Compound	Theory	Remark	Result
SrZr0.25Hf0.75O3/La0.5Bi0.5LuO3 on La0.5Bi0.5Al0.25Sc0.75O3(001)	an ML model of a dielectric-dependent hybrid + spin-orbit coupling	this method failed a lab check	band offset VBM(SrZr₀.₂₅Hf₀.₇₅O₃) − VBM(La₀.₅Bi₀.₅LuO₃) -1.42 eV
SrZrO₃–Na₀.₅K₀.₅SbO₃ heterointerface (substrate: Sr₀.₅Pb₀.₅ZrO₃(001))	an ML model of a dielectric-dependent hybrid + spin-orbit coupling	this method failed a lab check	band offset VBM(SrZrO₃) − VBM(K₀.₅Na₀.₅SbO₃) -0.20 eV